{"formula": "Pb₁₁RuSi₂₄", "sg": "No. 5", "case": "(111̄) surface", "xc": "ML-PBEsol", "surface energy [J/m²]": 0.74}
{"formula": "a-Te₆₆S₃₄", "xc": "ML-r2SCAN+rVV10", "remark": "a learned potential made the glass", "Young's modulus [GPa]": 17.7}